Within ML-r²SCAN with hybrid band edges, amorphous Si0.8P0.2O1.6La0.4 on 4H-SiC (remark: a learned potential made the glass; this method failed a lab check) is found to have a conduction-edge offset (Si0.8P0.2O1.6La0.4 minus 4H-SiC) of 2.39 eV. a-NdO0.91N0.39 on GaN was studied in ML-r²SCAN with hybrid band edges (remark: a learned potential made the glass; this method failed a lab check; 4f levels left out), where its conduction-edge offset (Nd1O0.91N0.39 minus GaN) equals 0.47 eV. a-Mg0.6Hf0.4O1.4 on 4H-SiC was studied in ML-r²SCAN with hybrid band edges (remark: a learned potential made the glass; this method failed a lab check), where its conduction-edge offset (Mg0.6Hf0.4O1.4 minus 4H-SiC) equals 0.53 eV. Within ML-r²SCAN with hybrid band edges, a-Ge0.6Hf0.4O1.45N0.36 on 4H-SiC (remark: a learned potential made the glass; this method failed a lab check) is found to have a conduction-edge offset (Ge0.6Hf0.4O1.45N0.36 minus 4H-SiC) of 0.28 eV. Within ML-r²SCAN with hybrid band edges, a-AlBO3 on 1L-MoS2 (remark: a learned potential made the glass; this method failed a lab check) is found to have a conduction-edge offset (AlBO3 minus MoS2) of 2.81 eV. Within ML-r²SCAN with hybrid band edges, a-La0.9Mg0.1O1.45 on 4H-SiC (remark: a learned potential made the glass; this method failed a lab check) is found to have a conduction-edge offset (La0.9Mg0.1O1.45 minus 4H-SiC) of 0.14 eV. a-Ga0.8P0.2O1.7 on GaN was studied in ML-r²SCAN with hybrid band edges (remark: a learned potential made the glass; this method failed a lab check), where its conduction-edge offset (Ga0.8P0.2O1.7 minus GaN) equals 1.32 eV. amorphous Hf2Y2O7 on GaN was studied in ML-r²SCAN with hybrid band edges (remark: a learned potential made the glass; this method failed a lab check), where its conduction-edge offset (Hf2Y2O7 minus GaN) equals 1.69 eV. Within ML-r²SCAN with hybrid band edges, amorphous Si0.6Sc0.4O1.8 on 4H-SiC (remark: a learned potential made the glass; this method failed a lab check) is found to have a conduction-edge offset (Si0.6Sc0.4O1.8 minus 4H-SiC) of 2.05 eV. a-B0.5Si0.5O1.07N0.46 on 3C-SiC was studied in ML-r²SCAN with hybrid band edges (remark: a learned potential made the glass; this method failed a lab check), where its conduction-edge offset (B0.5Si0.5O1.07N0.46 minus 3C-SiC) equals 3.83 eV. a-ZrO2 on InAs was studied in ML-r²SCAN with hybrid band edges (remark: a learned potential made the glass; this method failed a lab check), where its conduction-edge offset (ZrO2 minus InAs) equals 2.84 eV. Within ML-r²SCAN with hybrid band edges, a-Si0.9Bi0.1O1.67N0.19 on 4H-SiC (remark: a learned potential made the glass; this method failed a lab check) is found to have a conduction-edge offset (Si0.9Bi0.1O1.67N0.19 minus 4H-SiC) of 2.10 eV.